Machine-learning estimates, not calculations

Task: estimate the ML-estimated r2SCAN+rVV10 result for the ZnCl2(010)/BaO(100) interface.
Answer: work of separation 0.8 J/m²

Q: What does ML-estimated r2SCAN+rVV10 give for the PtS(101)/As2Te3(201) interface?
A: The work of separation is 0.53 J/m².

Q: What does ML-estimated r2SCAN+rVV10 give for the CoAl(110)/CaNb2O4(011) interface (remark: this method failed a lab check: work of separation)?
A: The work of separation is 1.99 J/m².

Task: estimate the ML-estimated r2SCAN+rVV10 result for the IrGe(101)/ZrRh3(100) interface.
Answer: work of separation 3.95 J/m²

Task: estimate the ML-estimated r2SCAN+rVV10 result for the Ni3C(10-14)/V3B4(001) interface.
Answer: work of separation 5.26 J/m²

Q: What does ML-estimated r2SCAN+rVV10 give for Pmmn CuTe(001) on P42/mnm MoO2(101)?
A: The work of separation is 0.62 J/m².

Q: What does ML-estimated r2SCAN+rVV10 give for a Sn(100) coating on BeAl2O4(101) (olivine type) (remark: this method failed a lab check: a work of adhesion's change between two substrates)?
A: The work of separation is 0.65 J/m².

Q: What does ML-estimated r2SCAN+rVV10 give for the PdSi(101)/PdGe(101) interface?
A: The work of separation is 3.07 J/m².

Q: What does ML-estimated r2SCAN+rVV10 give for the ZrB12(111)/V2GaC(0001) interface?
A: The work of separation is 7.89 J/m².

Task: estimate the ML-estimated r2SCAN+rVV10 result for the SnWO4(010)/orthorhombic BaTiO3(100) interface.
Answer: work of separation 0.43 J/m²

Task: estimate the ML-estimated r2SCAN+rVV10 result for Pmc21 ScAlN2(110) [wurtzite (10-10)] on F-43m SiGe(110).
Answer: work of separation 1.67 J/m²

Task: estimate the ML-estimated r2SCAN+rVV10 result for the InTe(111)/GaSb(111)B interface (remark: this method failed a lab check: work of separation).
Answer: work of separation 0.87 J/m²

Q: What does ML-estimated r2SCAN+rVV10 give for Pm-3m Sr3SnO(100) on I4/mmm Na2HgO2(001) (remark: this method failed a lab check: work of separation)?
A: The work of separation is 0.94 J/m².

Task: estimate the ML-estimated r2SCAN+rVV10 result for the PdGe(101)/Co2Si(101) interface.
Answer: work of separation 4.11 J/m²

Task: estimate the ML-estimated r2SCAN+rVV10 result for a Cu3Au(111) coating on TaN-terminated Ta2N(11−21) (ε-Fe2N type) (remark: this method has passed no lab check, and failed one on pairs that react).
Answer: work of separation 3.21 J/m²

Q: What does ML-estimated r2SCAN+rVV10 give for the YIr2(110)/Ni3N(11-21) interface?
A: The work of separation is 3.76 J/m².